Machine-learning estimates, not calculations

Q: What does estimated r2SCAN+rVV10 give for the W(110) [Im-3m]/cubic NbO(110) interface?
A: The separation work is 2.45 J/m².

Task: estimate the estimated r2SCAN+rVV10 result for the cubic SrSe(100)/monoclinic InTaO4(010) interface.
Answer: separation work 0.73 J/m²